Learned estimates of DFT results for materials that may not exist.

| Formula | Space group | Case | Theory | Diffusion barrier [eV] |
|---|---|---|---|---|
| monoclinic AgBiW₂O₈ | C2/m, #12 | diffusion of interstitial Ag, ion charge: 1, path: the easiest | ML-HSE06 on a learned potential's paths | 0.93 |
| rhombohedral Ga₂(CN₂)₃ | R3̄c, #167 | Ga diffusion via vacancies, ion charge: 3, path: the easiest | ML-HSE06 on a learned potential's paths | 1.49 |
| monoclinic Rb₂SiTe₃ | C2/m, #12 | Rb diffusion via vacancies, ion charge: 2, path: the easiest | ML-HSE06 on a learned potential's paths | 0.33 |
| Al4Si3O12 | I4122 | O migration by the vacancy mechanism, charge: 2, path: the easiest | ML-r²SCAN on a learned potential's paths | 1.05 |
| PtCo3 | I4/mmm | Co migration by the interstitial mechanism, path: the easiest | ML-r²SCAN on a learned potential's paths | 0.31 |
| Mg3Sc15Ni2Ge5 | P1 | Sc migration by the vacancy mechanism, path: the easiest | ML-r²SCAN on a learned potential's paths | 0.80 |
| orthorhombic TiSi | Pnma, #62 | diffusion of interstitial Si, path: the easiest | ML-r²SCAN on a learned potential's paths | 0.79 |
| monoclinic CaV₂O₆ | C2/m, #12 | Ca diffusion via vacancies, ion charge: 2, path: the easiest | ML-HSE06 on a learned potential's paths | 1.12 |
| tetragonal KLiS | P4/nmm, #129 | diffusion of interstitial Li, ion charge: 1, path: the easiest | ML-r²SCAN+rVV10 on a learned potential's paths | 0.41 |
| NiSe | P42/m | Ni migration by the vacancy mechanism, charge: 2, path: the easiest | ML-r²SCAN on a learned potential's paths | 1.09 |
| orthorhombic LaInO₃ | Pnma, #62 | La diffusion via vacancies, ion charge: 3, path: the easiest | ML-r²SCAN on a learned potential's paths | 3.08 |
| hexagonal TaO | P6̄2m, #189 | O diffusion via vacancies, path: the easiest | ML-r²SCAN on a learned potential's paths | 2.39 |